Approximate values from a learned model for possibly hypothetical materials:

Calculations on Sn on Ba's site in BaSnV2O8 in P-3 with ML-r2SCAN with HSE06 band edges (remark: further charges may be stable) yield a (+/0) level relative to the valence band maximum of 1.9 eV.
With ML-DFT-r2SCAN, we obtain for Na$_8$As$_2$Te(110) in Immm (from the bulk band edges) a valence band maximum below the vacuum level of 2.6 eV.